Estimates from a network trained on simulations for materials that may not exist:

Cu2Mg8Ti in #12 / ML-DFT (r2SCAN) / predicted band gap: 0.00 eV
InGaAs2 in F-43m, (110) surface, from the bulk band edges / ML-DFT (r2SCAN) / ionization energy: 4.98 eV
LiZnP(110)/CaMg2N2(10-11) interface / ML-r²SCAN+rVV10 with HSE06 band edges / valence offset (film less substrate): 0.53 eV
ML Sb2Te3 supported on Bi(01-12) / ML-r²SCAN+rVV10 / unrelaxed work of separation: 0.36 J/m²
HoLiSeS in #160 / ML-DFT (r2SCAN) (remark: without LO-TO splitting) / highest zone-center phonon: 292 cm⁻¹
interface of PbSnxTi1−xO3 (x = 0.25) with KTaxNb1−xO3 (x = 0.5), pseudomorphic on BiScO3(001) / an ML model of a dielectric-dependent hybrid with spin–orbit coupling (remark: this method failed a lab check) / hole barrier from the first layer into the second: 0.76 eV
Al3SbO6 in P21/c / ML-PBEsol+U (remark: without LO-TO splitting) / highest zone-center phonon: 918 cm⁻¹
CaSiP2 in #92, Pd(Si) / an ML model of the study of a defect (r²SCAN, against HSE06's band edges) (remark: further charges may be stable) / defect's formation energy in mid-gap, under the growth that favours it: 2.61 eV